Estimated by a model fitted to DFT

ML-predicted r²SCAN run on SiC (space group No. 216), migration of the Sn interstitial, 3C, 1+ charge state finished: migration barrier = 3.32 eV
estimated r²SCAN run on WS2 (space group P63/mmc), Mo migration by the interstitial mechanism, bulk 2H, charge +3 finished: migration barrier = 1.38 eV
ML-r²SCAN run on GaAs (space group No. 216), migration of the Ba interstitial, zinc-blende, 2+ charge state finished: migration barrier = 1.31 eV
ML-estimated r²SCAN run on Sc2O3 (space group Ia-3), Hf migration by the vacancy mechanism, bixbyite, on Sc's site, paired with a vacancy of Sc, charge -2 finished: migration barrier = 3.17 eV
estimated r²SCAN run on TiSi2 (space group No. 70), Mn–vacancy pair moving on the Si sublattice, C54 finished: migration barrier = 1.19 eV
surrogate r²SCAN run on Al2O3 (space group No. 12), migration of the P interstitial, θ-phase, 3+ charge state finished: migration barrier = 1.9 eV
estimated r²SCAN run on ZnTe (space group No. 216), migration of the H interstitial, zinc-blende, 1- charge state finished: migration barrier = 0.84 eV
surrogate r²SCAN run on ZrO2 (space group No. 137), Cd–vacancy pair moving on the Zr sublattice, tetragonal, 6- charge state finished: migration barrier = 2.69 eV
estimated r²SCAN run on C (space group No. 227), migration of the Nb interstitial, diamond-cubic, 2+ charge state finished: migration barrier = 2.71 eV
estimated r²SCAN run on TiO2 (space group No. 141), migration of the W interstitial, anatase, 2+ charge state finished: migration barrier = 1.82 eV
ML-r²SCAN run on BeO (space group No. 186), F–vacancy pair moving on the O sublattice, wurtzite, 3+ charge state finished: migration barrier = 1.89 eV
surrogate HSE06 run on GeO2 (space group No. 136), migration of the C interstitial, rutile, 2+ charge state finished: migration barrier = 1.77 eV
estimated r²SCAN run on CaF2 (space group No. 225), migration of the Ta interstitial, fluorite-type, 2+ charge state finished: migration barrier = 2.16 eV
surrogate r²SCAN run on Ge (space group No. 227), migration of the C interstitial, diamond-cubic, 2+ charge state finished: migration barrier = 0.67 eV
ML-predicted r²SCAN run on GaP (space group No. 216), migration of the Ge interstitial, zinc-blende, neutral charge state finished: migration barrier = 0.8 eV
ML-HSE06 run on In2O3 (space group No. 206), migration of the Mo interstitial, bixbyite, 2+ charge state finished: migration barrier = 1.56 eV